Approximate values from a learned model for possibly hypothetical materials (not calculations).

ML-r2SCAN+rVV10 run on Cu(111) on SiO2(0001) (quartz structure) (remark: this method failed a lab check) finished: interfacial work of separation = 0.3 J/m2
ML-r2SCAN meta-GGA run on NpTlF4 [P3m1] finished: clamped-ion permittivity ε_∞ computed with the r2SCAN functional = 3.2
ML-r2SCAN meta-GGA run on orthorhombic SrLuAgS₃(011) slab [#63] finished: surface energy γ = 0.6 J/m2
an ML model of the study of adsorption in HSE06 (starting from r2SCAN's structures) run on tetragonal Cd₂SnSiP₄(110) slab [#82] finished: adsorption energy E_ads of OH calculated with the HSE06 hybrid functional = -0.4 eV
ML-r2SCAN meta-GGA run on triclinic Sr₅O₂(AsO₃)(AsO₄) [#1], (010) facet finished: surface energy γ = 0.6 J/m2
an ML model of the study of adsorption in HSE06 (starting from r2SCAN+rVV10's structures) run on tetragonal magnesium silicon diphosphide (MgSiP₂) [#122], (110) facet finished: adsorption energy E_ads of CO calculated with the HSE06 hybrid functional = -0.5 eV
ML-r2SCAN+rVV10 run on monoclinic C₁₁H₁₀O₃N₂S [#8] finished: electron band mass = 7 m_e
ML-r2SCAN+rVV10 run on trigonal CsNaB₂Cl₈ [#147] finished: formation enthalpy = -1.6 eV per atom
ML-r2SCAN+rVV10 with HSE06 band edges run on Rb₂Se(110) (Fm3̄m)/TaVO₅(101) (Pnma) stack finished: valence-band offset (Rb₂Se minus TaVO₅) = 2.9 eV
ML-r2SCAN+D3 run on amorphous As–Sb–S (36 at.% As, 13 at.% Sb and 51 at.% S) (remark: a learned potential made the glass) finished: ΔE_f = -0.1 eV per atom
ML-r2SCAN meta-GGA run on La3LuO6 [P21/c], (100) surface finished: surface energy γ = 1.0 J/m2
ML-r2SCAN meta-GGA run on Pb₃Os/amorphous HfSiO₄ (remark: a learned potential made the glass) finished: unrelaxed interfacial separation energy per unit area = 0.2 J/m2
ML-r2SCAN meta-GGA run on VSb2 on Ge(111) finished: interface energy per unit area = 0.8 J/m2
ML-r2SCAN meta-GGA run on rhenium in nickel at 850 K finished: grain boundary segregation free energy = -0.2 eV
ML-r2SCAN and r2SCAN+rVV10 run on tetragonal AlIn₇Ag₈Te₁₆ [#115] finished: ε_∞ = 9
ML-r2SCAN+rVV10 run on trigonal KScAlTlSe₄ [#164], T = 300 K finished: lattice thermal conductivity κ_l in the absence of isotopic disorder = 1.3 W/(m K)
ML-r2SCAN+rVV10 run on amorphous Fe–As–Se (27 at.% Fe, 47 at.% As and 26 at.% Se) (remark: a learned potential made the glass) finished: energy of formation = -0.1 eV per atom
ML-r2SCAN+D3 run on amorphous Ge–Si–S (35 at.% Ge, 10 at.% Si and 55 at.% S) (remark: a learned potential made the glass) finished: ΔE_f = -0.3 eV per atom
ML-r2SCAN+rVV10 run on TlLuTe4 [P4/nbm] finished: bulk elastic modulus = 35 GPa
ML-r2SCAN meta-GGA run on InSi/amorphous ZrO₂, with 4.5 interfacial O atoms per nm² (remark: a learned potential made the glass) finished: unrelaxed interfacial separation energy per unit area = 2.8 J/m2
ML-HSE06 hybrid DFT run on orthorhombic CsCo₂As₃ [#63] finished: predicted energy band gap = 0.0 eV
ML-r2SCAN+D4 run on trigonal AlSnV₃ [#162] (remark: without LO-TO splitting) finished: ω_max(Γ) = 344 cm^-1
ML-r2SCAN meta-GGA run on tetragonal MnPoO₄(100) slab [#109] finished: work function = 6.1 eV
ML-r2SCAN meta-GGA run on tetragonal FrHF₂(112) slab [#140] finished: ionisation energy = 6.9 eV